Estimates, from a fitted model

Columns: ML-estimated fundamental gap [eV]; ML-estimated formation enthalpy [eV atom⁻¹]
monoclinic SnBr$_{2}$O$_{6}$F$_{2}$ (P2$_{1}$): 4.26 -0.72
Na3P0.6Sb0.4Se4: 2.24 -0.87
MoS$_{1.9}$O$_{0.1}$: 1.90 -0.99
hexagonal Ba$_{4}$Ge$_{3}$S$_{9}$Cl$_{1.84}$H$_{0.16}$ (P6$_{3}$): 2.92 -1.58
TlAsPbO$_{4}$: 3.26 -1.33
Ge4SO3: 2.03 -1.09
EuGe₄In₂P₄: 0.89 -0.38
SnIr1.92Tm0.08S5: 1.13 -0.55
KRhO2: 1.85 -1.32
EuBS$_{3}$: 1.67 -1.35
GeClO: 4.45 -1.41
Sr4WSe0.1S0.9O8: 2.73 -2.85
Ca$_{0.2}$Hg$_{0.8}$F$_{2}$: 4.76 -2.13
Rb2AgYCl6 (Fm-3m): 5.07 -2.15
CdSnAs$_{0.2}$P$_{1.8}$: 1.05 -0.18
CrNb$_{3}$Ba$_{3}$O$_{12}$: 2.49 -3.08
Ni2NCl0.8Br0.2: 1.83 -0.36
Be$_{2}$Er$_{2}$GeS$_{7}$: 2.85 -1.49
CuO$_{2}$Se$_{2}$N$_{2}$: 2.04 -0.07
tetragonal InCu$_{0.3375}$Ag$_{0.2}$Te$_{2}$Au$_{0.4125}$ (I-42d): 0.70 -0.29
TlPO$_{2}$: 3.38 -1.63
Fe$_{2}$Ge$_{2}$S$_{5}$: 1.38 -0.53
SnAgKSe$_{3}$: 1.61 -0.64
RhDyBa$_{3}$O$_{6}$: 2.27 -2.81
Ba2LaGaTe5: 1.15 -1.51
Cd$_{0.09}$In$_{0.97}$S$_{0.03}$As$_{0.91}$: 0.51 -0.27
Rb2K2Bi2ZnO6: 3.06 -1.56
Al$_{1.7}$Cu$_{0.3}$S$_{2.9}$: 2.77 -1.24
RuOBr: 1.26 -0.80
tetragonal In$_{2}$ZnBaO$_{5}$ (I4/mcm): 2.96 -2.12
GaGeAsSe: 1.19 -0.44
Zn2SiGeP4: 2.02 -0.36